At the ML model of a dielectric-dependent hybrid + spin-orbit coupling level, the PbTi0.25Sn0.75O3–CaHfO3 heterointerface, (001) orientation, at the in-plane lattice constant of SrZrO3 (remark: this method failed a lab check) shows an electron barrier from the first layer into the second of 2.41 eV.
According to ML-r²SCAN with HSE06 band edges, substitutional Al on the Si site (AlSi) in benitoite-type BaSnSi3O9 (remark: further charges may be stable) has a transition level above valence band (0/-1) of 1.80 eV.
At the ML-r²SCAN with hybrid band edges level, amorphous Al0.9Pr0.1O0.91N0.39 on top of GaN (remark: a learned potential made the glass; this method failed a lab check; 4f levels left out) shows an electron barrier of 1.90 eV.
At the ML-r²SCAN+rVV10 level, amorphous Al0.64Ba0.18Sr0.18O0.79N0.35 (remark: a learned potential made the glass) shows a density of 3.96 g/cm³.
According to ML-r2SCAN meta-GGA, the (01-12) surface plane of GaAl(CeO3)2 in R-3 (from the bulk band edges) has an ionization energy of 3.52 eV.
According to ML-HSE06 hybrid DFT, TlLaS2 in R-3m has an electronic permittivity of 6.19.
At the ML-r²SCAN+rVV10 level, TlScCl4 in P2/c shows an estimated band gap of 3.50 eV.
According to ML-r²SCAN+rVV10, amorphous Al50Si29Fe16B5 oxide (remark: a learned potential made the glass) has a Young's modulus of 101 GPa.
According to ML-r2SCAN meta-GGA, ZnSn in I41/amd has an energy of formation of 0.15 eV/atom.
At the ML-r²SCAN with HSE06 band edges level, the H interstitial (H_{i}) in MgCd3O4 in P-43m (remark: further charges may be stable) shows a transition level above valence band (+1/0) of 1.81 eV.
According to ML-r2SCAN meta-GGA, Y4Pd3Pt9 in Pm-3m has a shear modulus of 66 GPa.
At the ML-r2SCAN meta-GGA level, the (101) surface plane of SmZr3Sn in P4/nmm shows a surface energy of 1.47 J/m2.
According to ML-r2SCAN meta-GGA, a dilute solid solution of platinum in Ag has a heat of solution from its element of -0.01 eV.
According to ML-r²SCAN+rVV10, GaCl2F in Pnna has a hole mass of 3.9 m_e.
According to ML-r²SCAN+rVV10, a CoAl(110)/molybdenum disilicide-type WSi2(101) stack (remark: this method failed a lab check) has a work of separation of 3.72 J/m².
According to ML-r2SCAN meta-GGA, Na2Co3Fe3Se6 in P3 has an energy of formation of -0.51 eV/atom.
According to ML-r2SCAN meta-GGA, CaZrCu4Al2 in P-6m2 has a shear modulus of 49.0 GPa.
At the ML model of the study of adsorption in HSE06 (starting from r²SCAN's structures) level, the (100) surface plane of AuScTe2 in Amm2 shows an adsorption energy of NH3 by HSE06 of -0.97 eV.
According to ML-r²SCAN+rVV10, P213 RuSi(110) on Fm-3m CaF2(110), fit 2 (remark: this method failed a lab check) has a work of separation of 0.64 J/m².
According to ML-GGA-PBEsol, the (100) surface of PrCo2Pt in Fm-3m has a work function of 3.56 eV.
At the ML-r²SCAN+rVV10 level, a SnS(100) [Pnma]/ZrSiO4(100) [I41/amd] junction (remark: this method failed a lab check) shows a work of separation of 0.39 J/m².
According to ML-r2SCAN meta-GGA, the Cu3Se2/AlN(0001) interface has an interface energy of 1.77 J/m².
According to ML-r2SCAN meta-GGA, LaTa2GaNiRh2W2 in Pnma has a shear modulus of 69 GPa.
At the ML-HSE06 hybrid DFT level, Sc2SrS4 in Fd-3m shows an estimated band gap of 2.92 eV.